A fitted model's guesses for materials that may not exist (not first-principles results):

Compound, Symmetry, Case, Functional, Result
HfTa2FeCoGeC3, P4mm, -, ML-r²SCAN, bulk modulus B 232 GPa
Ca3Y18Al15Ni2Ir6, Pmn2_1, -, ML-r²SCAN, ωp 1.83 eV
K2GeSe4, P21/c, -, ML-r2SCAN+rVV10, bulk modulus B 16.7 GPa
lithium iron selenide (LiFeSe2), C2/c, for T = 300 K, ML-r2SCAN+rVV10, lattice thermal conductivity κl in the absence of isotopic disorder 1.57 W/mK